Estimates from a network trained on simulations for possibly hypothetical materials

Crystal & Method & Remark & Estimated electronic gap counting tail states [eV] \\
\hline
Sr20.9Ta9.3Si8.5O61.2 glass & ML-hybrid DFT (HSE06) & a learned potential made the glass & 5.09 \\